Rough figures, taken from calculations and perturbed at random

Within approximate HSE06, the (Al_{Zr}–N_{O}) defect complex in monoclinic ZrO₂ is found to have a binding energy E_b (Al_{Zr}′ + N_{O}•••• → (Al_{Zr}-N_{O})•••, positive = bound) of 3.07 eV.
Within approximate HSE06, the (Oᵢ–Oᵢ) defect complex in m-HfO₂ (remark: O_i–O_i(0) is lower with its parts further apart) is found to have a binding energy E_b (neutral pair from neutral constituents, positive = bound) of -0.72 eV.
Within approximate HSE06, the (C_{N}–Ca_{Ga}) defect complex in hexagonal GaN is found to have a binding energy E_b (Fermi energy at mid-gap, positive = bound) of -0.3 eV.